Machine-learning estimates, not calculations

Within ML-predicted HSE06, In on O's site next to a vacancy of Zn in InGaZnO4 in P2/m (an ordered alloy) is found to have a reaction energy gain for In_O(+3) + v_Zn(0) → In_O–v_Zn(+3) of 5.63 eV. Within ML-HSE06, Ta at a site normally held by Hf with the Na interstitial as its nearest neighbour in polar orthorhombic HfO2 (remark: shallow levels aren't counted) is found to have a +2/+1 level relative to the VBM of 4.46 eV.